# Learned estimates of DFT results for known or invented materials (not simulated directly)

[an ML model of a dielectric-dependent hybrid + SOC] β-Al₀.₇₅In₀.₅Ga₀.₇₅O₃/β-Ga₀.₇₅Al₁.₂₅O₃ interface, (010) orientation, at the in-plane lattice constant of β-Al₀.₇₅In₀.₅Ga₀.₇₅O₃ (remark: this method failed a lab check): CBO (β-Al₁.₂₅Ga₀.₇₅O₃ relative to β-Al₀.₇₅In₀.₅Ga₀.₇₅O₃) = 1.17 eV
[ML-r²SCAN] Pt5 Si1 Sn1 (#2): predicted E_g = 0.00 eV